Calculated results with some random noise added

compound; space group; system; functional; remark; result
polar orthorhombic HfO2; Pca21; pair made of Mg on the Hf site and F on the O site; approximate HSE06; "the host may rearrange around F_O–Mg_Hf(+2); a lower state of F_O–Mg_Hf(+2) may be missing; the host may rearrange around Mg_Hf(+1)"; Eb (positive = bound) for F_O^1+ + Mg_Hf^1+ → (F_O–Mg_Hf)^2+ 0.23 eV
wurtzite GaN; P63mc; F on N's site next to S on N's site; approximate HSE06; -; Eb (positive = bound) for p-type limit, EF = Ev -0.96 eV